# Properties predicted by machine learning for known or invented materials (not simulated directly)

- Ag5AlS4 (P212121), T/K = 300: ML-r2SCAN+rVV10 percentage of κ_lat carried by phonon coherences 45.2
- AgGa3P2S2 (P-4m2), T/K = 300: ML-r2SCAN+rVV10 percentage of κ_lat carried by phonon coherences 3.9
- Tl6SeO12 (R-3), at 300 K: ML-r²SCAN percentage of κ_lat carried by phonon coherences 19.5
- NbRhCuIn (F-43m), T/K = 300: ML-r²SCAN percentage of κ_lat carried by phonon coherences 7.7
- KDyMgTe3 (Cmcm), T/K = 300: ML-r2SCAN+rVV10 percentage of κ_lat carried by phonon coherences 7.6
- LaY3Se6 (P21/m), T/K = 300: ML-r²SCAN percentage of κ_lat carried by phonon coherences 8.9
- TeOF3 (Cm), T/K = 300: ML-r2SCAN+U+rVV10 percentage of κ_lat carried by phonon coherences 21.7
- Ca4ZrO6 (R-3c), T/K = 300: ML-r²SCAN percentage of κ_lat carried by phonon coherences 31.6
- Na4MnSi2S7 (C2), T/K = 300: ML-r²SCAN percentage of κ_lat carried by phonon coherences 30.9
- NaCoPO4 (P21/c), T/K = 300: ML-r²SCAN percentage of κ_lat carried by phonon coherences 25.6
- Sm2O2(CN2) (P-3m1), T/K = 300: ML-r²SCAN percentage of κ_lat carried by phonon coherences 3.0
- BeTi2O4 (P21/c), at 300 K: ML-r2SCAN+U percentage of κ_lat carried by phonon coherences 4.0
- Ca2GeO4 (I41/a), at 300 K: ML-r²SCAN percentage of κ_lat carried by phonon coherences 13.3
- Sr4MgGe2P6 (Fddd), T/K = 300: ML-r²SCAN percentage of κ_lat carried by phonon coherences 10.1
- BaFe(CrO4)2 (P-1), T/K = 300: ML-r2SCAN+U percentage of κ_lat carried by phonon coherences 15.5
- V3OF11 (P-1), T/K = 300: ML-r2SCAN+U percentage of κ_lat carried by phonon coherences 21.1
- ZnIn2SnAs4 (I-42m), T/K = 300: ML-r2SCAN+rVV10 percentage of κ_lat carried by phonon coherences 0.8
- NaLi2NbO4 (P1), T/K = 300: ML-r²SCAN percentage of κ_lat carried by phonon coherences 17.0
- CsGeO(AsO4) (C2/c), T/K = 300: ML-r²SCAN percentage of κ_lat carried by phonon coherences 11.3
- AlIn22Ga3O39 (Pmn21), T/K = 300: ML-r²SCAN percentage of κ_lat carried by phonon coherences 9.7
- CrO3 (P212121), T/K = 300: ML-r²SCAN percentage of κ_lat carried by phonon coherences 17.6
- SiGe7Te2S14 (P63mc), T/K = 300: ML-r²SCAN percentage of κ_lat carried by phonon coherences 12.2
- K2CdTeS (P3m1), T/K = 300: ML-r2SCAN+rVV10 percentage of κ_lat carried by phonon coherences 9.2
- TbI3 (Cmcm), T/K = 300: ML-r2SCAN+rVV10 percentage of κ_lat carried by phonon coherences 5.3